Surrogate-model predictions

film of SrZn2P2(0001) on LiI(111) by estimated r2SCAN+rVV10 => work of separation 0.7 J/m²
film of Ni3P(110) on YSe(100) by estimated r2SCAN+rVV10 => work of separation 2 J/m²
film of HfRu(110) on WSi2(110) by estimated r2SCAN+rVV10 => work of separation 4.4 J/m²
film of TaSi2(0001) on LaOF(101) by estimated r2SCAN+rVV10 (remark: this method failed a lab check: work of separation) => work of separation 1.6 J/m²
Im-3m Nb(110) on P6/mmm AlB2(10-11) by estimated r2SCAN+rVV10 => work of separation 4.8 J/m²
film of Li(100) on ScNi2(111) by estimated r2SCAN+rVV10 => work of separation 2.3 J/m²
film of TmIn3(100) on ZnSe2(100) by estimated r2SCAN+rVV10 (remark: this method failed a lab check: work of separation) => work of separation 2.2 J/m²
P63/mmc Hf(10-10) on R-3 MgPdF6(01-12) by estimated r2SCAN+rVV10 (remark: this method failed a lab check: work of separation) => work of separation 7.9 J/m²
Cd(0001) on N-ended TaN(0001) (tungsten carbide type) by estimated r2SCAN+rVV10 (remark: this method has passed no lab check, and failed one on pairs that react) => work of separation 1.5 J/m²
film of ZrW2(111) on Ta2N(11-2-1) by estimated r2SCAN+rVV10 => work of separation 5.3 J/m²
film of cubic GaN(111)A on AgScO2(0001) by estimated r2SCAN+rVV10 => work of separation 1.8 J/m²
Fm-3m PbSe(100) on Pmn21 Te2SO7(010) by estimated r2SCAN+rVV10 => work of separation 0.2 J/m²